Properties predicted by machine learning (not simulated directly)

With ML-r²SCAN, we obtain for ThMo₃W₂N₉ (Pm3̄m, no. 221) a plasma frequency of 4.0 eV.

With ML-r²SCAN, we obtain for La4SnAsTe2 (P2/m) a plasma frequency of 3.0 eV.

Calculations on Zn₁₀Cu₃Pd₇ (P4₁, no. 76) with ML-r²SCAN yield a plasma frequency of 5.8 eV.

Calculations on Ba2Pd8P (Amm2) with ML-r²SCAN yield a plasma frequency of 2.8 eV.

Calculations on Y₄CuAl₁₂ (Im3̄m, no. 229) with ML-r²SCAN yield a plasma frequency of 3.7 eV.

With ML-r²SCAN, we obtain for Hf₅Rh₄Cu (P4/mmm, no. 123) a plasma frequency of 5.1 eV.

Calculations on Nb₇C₃ (Pnma, no. 62) with ML-r²SCAN yield a plasma frequency of 2.3 eV.

With ML-r²SCAN, we obtain for BaCo₂Ge₂ (Fddd, no. 70) a plasma frequency of 2.1 eV.

Calculations on Y₂AsO (R3̄m, no. 166) with ML-r²SCAN yield a plasma frequency of 4.1 eV.

Calculations on La₂GdO₃ (P3̄m1, no. 164) with ML-r2SCAN+rVV10 yield a plasma frequency of 4.5 eV.

With ML-r²SCAN, we obtain for Sr₈Ca₄InBi₉Ir₂ (Pmm2, no. 25) a plasma frequency of 1.7 eV.

Calculations on Cu₂MnGeO₄ (I4̄, no. 82) with ML-r2SCAN+U yield a plasma frequency of 0.6 eV.

Calculations on ZrMn₃ (R3̄m, no. 166) with ML-r²SCAN yield a plasma frequency of 1.4 eV.

Calculations on Y₃Ir₉Zn₃Si₂ (P6̄2m, no. 189) with ML-r²SCAN yield a plasma frequency of 3.1 eV.

With ML-r²SCAN, we obtain for Cu₁₄NiGa (P6̄m2, no. 187) a plasma frequency of 6.4 eV.

With ML-r²SCAN, we obtain for ZnTi₇ (I4̄m2, no. 119) a plasma frequency of 2.1 eV.

With ML-r²SCAN, we obtain for CoCu₃Ga (Cmcm, no. 63) a plasma frequency of 4.6 eV.

Calculations on RhIrZn₂ (P4/mmm, no. 123) with ML-r²SCAN yield a plasma frequency of 6.9 eV.

Calculations on Fe₃Co₃Si₂ (R3m, no. 160) with ML-r²SCAN yield a plasma frequency of 5.3 eV.

Calculations on Sc₄BC₃ (P31m, no. 157) with ML-r²SCAN yield a plasma frequency of 2.5 eV.

With ML-r²SCAN, we obtain for PoSr₂Mg₃ (P4/mmm, no. 123) a plasma frequency of 3.9 eV.

Calculations on Fe₂CoPt (P2/m, no. 10) with ML-r²SCAN yield a plasma frequency of 6.0 eV.

Calculations on Cr₁₀IrRh (I4/m, no. 87) with ML-r²SCAN yield a plasma frequency of 2.1 eV.

With ML-r²SCAN, we obtain for ScCu₃Si₂ (P6/mmm, no. 191) a plasma frequency of 4.7 eV.